Estimates from a network trained on simulations for materials that may not exist (not calculations)

ML-r2SCAN shifted to the HSE06 gap run on Ra2GeAs4O14 [#82] finished: direct optical absorption onset E_onset at 10 μm⁻¹ = 6.27 eV
ML-r2SCAN shifted to the HSE06 gap + spin-orbit coupling run on BaKBiF6 [P1] finished: direct optical absorption onset E_onset at 10 μm⁻¹ = 5.97 eV
ML-r2SCAN shifted to the HSE06 gap run on PtNi(AsO4)2 [#12] finished: direct optical absorption onset E_onset at 10 μm⁻¹ = 4.29 eV
ML-r2SCAN+rVV10 shifted to the HSE06 gap run on TaS4 [#15] finished: direct optical absorption onset E_onset at 10 μm⁻¹ = 2.11 eV
ML-r2SCAN+rVV10 shifted to the HSE06 gap run on CsLiSnAs2 [#12] finished: direct optical absorption onset E_onset at 10 μm⁻¹ = 1.96 eV
ML-r2SCAN+rVV10 shifted to the HSE06 gap run on Fr2GeP2 [#72] finished: direct optical absorption onset E_onset at 10 μm⁻¹ = 2.61 eV
ML-r2SCAN shifted to the HSE06 gap run on Cd3H5Cl [#63] finished: direct optical absorption onset E_onset at 10 μm⁻¹ = 4.10 eV
ML-r2SCAN shifted to the HSE06 gap run on Sr2SeO5 [I4mm] finished: direct optical absorption onset E_onset at 10 μm⁻¹ = 5.80 eV
ML-r2SCAN shifted to the HSE06 gap run on Na3In(PO4)2 [C2/m] finished: direct optical absorption onset E_onset at 10 μm⁻¹ = 7.02 eV
ML-r2SCAN shifted to the HSE06 gap run on SnPdBiS3 [#19] finished: direct optical absorption onset E_onset at 10 μm⁻¹ = 1.50 eV
ML-r2SCAN+rVV10 shifted to the HSE06 gap run on Cs4BrCl3 [#35] finished: direct optical absorption onset E_onset at 10 μm⁻¹ = 6.59 eV
ML-r2SCAN shifted to the HSE06 gap run on LuYMgSnO6 [#4] finished: direct optical absorption onset E_onset at 10 μm⁻¹ = 6.38 eV